Rough figures, taken from calculations and perturbed at random

| crystal | symmetry | case | method | remark | result |
|---|---|---|---|---|---|
| wurtzite gallium(III) nitride | P6_3mc, hexagonal | scandium–nitrogen complex (Sc_Ga–N_i) | approximate DFT-HSE06 | - | binding energy of the complex for EF at the CBM (energy released on pairing) 0.92 eV |
| 4H-silicon carbide | - | oxygen–vacancy complex (O_C–V_Si) | approximate DFT-HSE06 | v_Si can rearrange into a lower defect | binding energy of the complex for (O_C–V_Si)^• formed from O_C^•• + V_Si′ (energy released on pairing) 3.25 eV |